Machine-learning estimates, not calculations

| Crystal | Symmetry | Case | Functional | Result |
|---|---|---|---|---|
| α-quartz SiO2 | - | N-on-O substitution complexed with an As-on-O substitution | estimated HSE06 | E_bind for neutral pair from neutral constituents (positive = bound) 2.11 eV |
| ZrSiO4 | I41/amd, No. 141 | interstitial C atom complexed with an Y-on-Si substitution | ML-estimated HSE06 | E_bind for Y_Si^{-1} + C_i^{+2} ⇌ (Y_Si-C_i)^{+1} (positive = bound) 1.49 eV |
| zinc-blende InP | F-43m, No. 216 | Mg-on-In substitution complexed with a Ga-on-P substitution | ML-HSE06 | E_bind for Ga_P^{+1} + Mg_In^{-1} ⇌ (Ga_P-Mg_In)^{0} (positive = bound) 0.68 eV |
| rutile SnO2 | - | interstitial H atom complexed with a La-on-Sn substitution | ML-HSE06 | E_bind for neutral pair from neutral constituents (positive = bound) 2.91 eV |
| cubic ZnTe | - | W-on-Zn substitution complexed with an In-on-Zn substitution | ML-predicted HSE06 | E_bind for p-type limit, EF = Ev (positive = bound) -0.47 eV |
| bixbyite Sc2O3 | - | Zr-on-Sc substitution complexed with a S-on-O substitution | surrogate HSE06 | E_bind for neutral pair from neutral constituents (positive = bound) 0.38 eV |
| bixbyite In2O3 | - | interstitial In complexed with a Re-on-In substitution | ML-HSE06 | E_bind for Re_In^{+2} + In_i^{+3} ⇌ (Re_In-In_i)^{+5} (positive = bound) -1.86 eV |
| baddeleyite-type HfO2 | - | W-on-Hf substitution complexed with an As-on-O substitution | ML-HSE06 | E_bind for As_O^{-1} + W_Hf^{+1} ⇌ (As_O-W_Hf)^{0} (positive = bound) 1.21 eV |
| c-Si | - | interstitial Cl atom complexed with a substitutional Pd impurity | ML-HSE06 | E_bind for neutral pair from neutral constituents (positive = bound) 1.47 eV |
| β-Ga2O3 | - | interstitial O complexed with a Zn-on-Ga substitution | surrogate HSE06 | E_bind for Zn_Ga^{-1} + O_i^{+1} ⇌ (Zn_Ga-O_i)^{0} (positive = bound) 0.82 eV |
| h-BN | P63/mmc | Zr on B's site next to interstitial O | estimated HSE06 | E_bind for n-type limit, EF = Ec (positive = bound) 1.38 eV |
| zinc-blende ZnS | F-43m, No. 216 | Zn monovacancy complexed with a Zr-on-Zn substitution | ML-HSE06 | E_bind for Zr_Zn^{+1} + V_Zn^{-2} ⇌ (Zr_Zn-V_Zn)^{-1} (positive = bound) 1.14 eV |